Machine-learning estimates, not calculations

Formula	Theory	Remark	Result
YB₁₂ (100)/Cu (111) junction	surrogate r2SCAN+rVV10	-	interface separation energy 3 J m-2
Zr₅Al₃C (10-10)/YPt₃ (110) junction	surrogate r2SCAN+rVV10	-	interface separation energy 4.8 J m-2
RuAl (110)/NbFeSb (110) junction	surrogate r2SCAN+rVV10	this method failed a lab check: work of separation	interface separation energy 4.5 J m-2
TaN (10-10) [P-62m]/Ti₃AlN (111) junction	surrogate r2SCAN+rVV10	-	interface separation energy 6 J m-2
P63/mmc RhTe(10-10) on P63mc MoN(11-20)	surrogate r2SCAN+rVV10	-	interface separation energy 1.6 J m-2
InGaP₂ (100) [zincblende (110)]/PrOI (001) junction	surrogate r2SCAN+rVV10	-	interface separation energy 0.2 J m-2
Ni₂Si (100)/TaIr₃ (110) junction	surrogate r2SCAN+rVV10	-	interface separation energy 4.6 J m-2
Nb₃Pt (111)/Ti (0001) junction	surrogate r2SCAN+rVV10	-	interface separation energy 4.5 J m-2
Ag₂F (01-11)/Pd₃Sn (100) junction	surrogate r2SCAN+rVV10	-	interface separation energy 2 J m-2
Pt₂Si (100)/TiO₂ (100) [P4₂/mnm] junction	surrogate r2SCAN+rVV10	this method failed a lab check: work of separation	interface separation energy 0.7 J m-2
GaSe (0001) [P6₃/mmc]/La₂Pd₂O₅ (110) junction	surrogate r2SCAN+rVV10	-	interface separation energy 0.5 J m-2
HfH₂ (101)/V₂AlC (10-10) junction	surrogate r2SCAN+rVV10	-	interface separation energy 2 J m-2
LaGa₂ (10-12)/SrMg (110) junction	surrogate r2SCAN+rVV10	-	interface separation energy 1.6 J m-2
CuAl (11-2)/LiPb (11-20) junction	surrogate r2SCAN+rVV10	-	interface separation energy 1.5 J m-2
Ta₂N (11-2-1)/Be (10-10) junction	surrogate r2SCAN+rVV10	-	interface separation energy 3.7 J m-2
Fm-3m Rh(100) on Fd-3m YPt2(100)	surrogate r2SCAN+rVV10	-	interface separation energy 4.3 J m-2
Co₂FeAl (110)/InSb (110) junction	surrogate r2SCAN+rVV10	this method failed a lab check: work of separation	interface separation energy 1.8 J m-2
Pm-3m TbHg(111) on Pm-3m Ti3InN(111)	surrogate r2SCAN+rVV10	-	interface separation energy 2.8 J m-2
HfB₂ (0001)/TlBr (110) junction	surrogate r2SCAN+rVV10	this method failed a lab check: work of separation	interface separation energy 1.7 J m-2
P63mc CdSe(11-20) on Pnma YF3(101)	surrogate r2SCAN+rVV10	-	interface separation energy 0.4 J m-2
ErAs (100)/TiRu (100) junction	surrogate r2SCAN+rVV10	-	interface separation energy 2.8 J m-2
P4mm BaTiO3(100) on Fm-3m KCl(100)	surrogate r2SCAN+rVV10	-	interface separation energy 0.4 J m-2
Li (110)/anatase-structured TiO₂ (001) stack	surrogate r2SCAN+rVV10	this method failed a lab check: a work of adhesion's change between two substrates	work of interfacial separation per unit area 2.2 J m-2
Ba₂PbO₄ (001)/TiO₂ (100) [P4₂/mnm] junction	surrogate r2SCAN+rVV10	-	interface separation energy 0.5 J m-2
TmMg (100)/Sm₂O₂S (01-11) junction	surrogate r2SCAN+rVV10	this method failed a lab check: work of separation	interface separation energy 2.2 J m-2
Pd₃Te₂ (110)/Ga (111) junction	surrogate r2SCAN+rVV10	-	interface separation energy 2 J m-2
P63/mmc Cd(0001) on P-31c Ti6O(0001)	surrogate r2SCAN+rVV10	-	interface separation energy 2.8 J m-2
Er₂O₂Se (01-11)/AlGaN₂ (100) [wurtzite (11-20)] junction	surrogate r2SCAN+rVV10	-	interface separation energy 1.5 J m-2
Ti₃InN (110)/ZnTe (100) junction	surrogate r2SCAN+rVV10	this method failed a lab check: work of separation	interface separation energy 2.4 J m-2
ZnSnP₂ (101)/AgBr (110) junction	surrogate r2SCAN+rVV10	-	interface separation energy 0.8 J m-2
BeSe (110)/Ag₂GeO₃ (011) junction	surrogate r2SCAN+rVV10	-	interface separation energy 0.7 J m-2
Fm-3m LaSe(100) on Pm-3m Ba3SnO(100)	surrogate r2SCAN+rVV10	-	interface separation energy 1 J m-2